1. YHf4N6 in Cmcm: ML-r²SCAN Debye temperature θD 516 K
2. Al5As3S3 in Pmm2: ML-r2SCAN+rVV10 Debye temperature θD 364 K